These calculated values have been blurred a little, so none is exact

* HfZrO4 (Pc), La-on-Hf substitution adjacent to Ta on the Hf sublattice, an ordered alloy: approximate HSE06 (remark: some electrons of La_Hf–Ta_Hf(-5) may be the host's own; La_Hf–Ta_Hf(-5) may not be converged; some electrons of Ta_Hf(-4) may be the host's own) binding energy (Fermi level at the conduction band's bottom) 0.07 eV
* α-Al2O3, nearest-neighbour configuration of Ti at a site normally held by Al and a single Zr atom replacing Al: approximate HSE06 energy released by the reaction Ti_Al(+1) + Zr_Al(+1) → Ti_Al–Zr_Al(+2) -0.85 eV
* wurtzite GaN, cadmium replacing a gallium atom next to zinc substituting for gallium: approximate HSE06 binding energy with pair and constituents neutral 0.13 eV
* ZB GaAs, Ga vacancy beside substitutional O on the As sublattice: approximate HSE06 (remark: v_Ga can rearrange into a lower defect) fixed-charge binding energy (q = 0) 1.77 eV
* monoclinic HfO2 (P21/c), complex of a La atom occupying a Hf site and a vacancy on the O site: approximate HSE06 binding energy of the pair in charge state -1 0.77 eV
* hexagonal La2O3, nitrogen substituting for oxygen next to nitrogen in place of one oxygen atom: approximate HSE06 (remark: the host may rearrange around N_O–N_O(+8); N_O–N_O(+8) may not be converged; N_O(+4) may not be converged; a level of N_O–N_O may be missing) charge-conserving binding energy for N_O(+4) + N_O(+4) → N_O–N_O(+8) -1.18 eV
* tetragonal SrTiO3, 1NN complex of Na at a site normally held by Sr with Mg at a site normally held by Ti: approximate HSE06 (remark: sensitive to the host's soft mode; the perfect host can distort, which the reference lacks; the host may rearrange around Mg_Ti–Na_Sr(0); the host may rearrange around Mg_Ti(0)) charge-neutral pair binding energy -0.13 eV
* 2H-WSe2, Mo_W-P_Se complex: approximate HSE06 stabilization energy of the pair in Mo_W(0) + P_Se(0) → Mo_W–P_Se(0) 0.07 eV